Estimates for ideal, clean interfaces

tetragonal TiAl(101) deposited on hexagonal La(0001) was studied in estimated r²SCAN+rVV10, where its work of separation equals 2.4 J/m².